glassy 75Nb<sub>2</sub>O<sub>5</sub>-25Y<sub>2</sub>O<sub>3</sub> (mol%) by ML-r²SCAN (remark: a learned potential made the glass) -> static dielectric constant 22.0
glassy Sb<sub>15</sub>Ge<sub>24</sub>Te<sub>34</sub>Se<sub>27</sub> by ML-r²SCAN (remark: a learned potential made the glass) -> static dielectric constant 24.4
glassy 50.4Ta<sub>2</sub>O<sub>5</sub>-40.6SiO<sub>2</sub>-9TeO<sub>2</sub> (mol%) by ML-r²SCAN (remark: a learned potential made the glass) -> static dielectric constant 12.8
glassy 42.6SiO<sub>2</sub>-40.4CaO-6.4Na<sub>2</sub>O-10.6MgO (mol%) by ML-r²SCAN (remark: a learned potential made the glass) -> static dielectric constant 8.8
glassy Hf<sub>0.89</sub>Zr<sub>0.11</sub>O<sub>1.195</sub>N<sub>0.537</sub> by ML-r²SCAN (remark: a learned potential made the glass) -> static dielectric constant 23.8
glassy 76.4ZnO-13.6SiO<sub>2</sub>-4.7Al<sub>2</sub>O<sub>3</sub>-5.2SnO<sub>2</sub> (mol%) by ML-r²SCAN (remark: a learned potential made the glass) -> static dielectric constant 11.0
amorphous Fe74Ca26 oxide by ML-r²SCAN (remark: a learned potential made the glass) -> static dielectric constant 13.9
glassy 80BaO-14.3Al<sub>2</sub>O<sub>3</sub>-5.7ZnO (mol%) by ML-r²SCAN (remark: a learned potential made the glass) -> static dielectric constant 15.6
amorphous Ta92Sr6Mg2 oxide by ML-r²SCAN (remark: a learned potential made the glass) -> static dielectric constant 18.8
amorphous Si83Hf13N4 oxide by ML-r²SCAN (remark: a learned potential made the glass) -> static dielectric constant 4.85
glassy La<sub>33</sub>Sb<sub>29</sub>Te<sub>38</sub> by ML-r²SCAN (remark: a learned potential made the glass) -> static dielectric constant 27.3
amorphous B38N40H14Mo8 at 2.497 g/cm³ by ML-r²SCAN (remark: a learned potential made the glass) -> static dielectric constant 8.5
amorphous Si73Sb18Al9 oxide by ML-r²SCAN (remark: a learned potential made the glass) -> static dielectric constant 5.11
glassy H<sub>33</sub>Zr<sub>22</sub>N<sub>45</sub> (density 1.892 g/cm³) by ML-r²SCAN (remark: a learned potential made the glass) -> static dielectric constant 15.0
glassy 40.8Al<sub>2</sub>O<sub>3</sub>-59.2WO<sub>3</sub> (mol%) by ML-r²SCAN (remark: a learned potential made the glass) -> static dielectric constant 8.2
glassy 27.6Ga<sub>2</sub>O<sub>3</sub>-50.7ZrO<sub>2</sub>-14.2In<sub>2</sub>O<sub>3</sub>-7.5Al<sub>2</sub>O<sub>3</sub> (mol%) by ML-r²SCAN (remark: a learned potential made the glass) -> static dielectric constant 15.7